Machine-learning estimates (not simulated directly):

| Compound | Symmetry | Case | Method | Remark | Transition level above valence band (+1/0) [eV] |
|---|---|---|---|---|---|
| Ga$_{7}$ScN$_{8}$ | Cm, #8 | substitutional Zr impurity at the Sc site | ML-r2SCAN with HSE06 band edges | further charges may be stable | 3.37 |
| antifluorite beryllium carbide | - | substitutional P impurity at the C site | ML-r2SCAN with HSE06 band edges | further charges may be stable | 1.88 |